Machine-learning estimates, not calculations

HfO2 (hafnium oxide) (Pca21), sulfur-on-oxygen substitution next to a lanthanum-on-hafnium substitution (S_O–La_Hf)
functional: ML-estimated HSE06 hybrid DFT
association energy (energy released on pairing) for neutral defects: 1.36 eV